Output of a DFT surrogate (not simulated directly):

When the (111) surface of Bi2Pd in Fm-3m is calculated with ML-r2SCAN meta-GGA, the E_vac − EF is 4.01 eV.
We ran ML-r2SCAN meta-GGA on Zr6FeAl2 on BAs(001) and found that its interface energy E_int is 0.03 J/m².
When BaAlSc2 in Cmcm is calculated with ML-r2SCAN meta-GGA, the resistivity ρ at 300 K is 118 μΩ·cm.
When B2TaTe in P4/mmm is calculated with ML-r2SCAN meta-GGA, the intraband plasma frequency is 5.51 eV.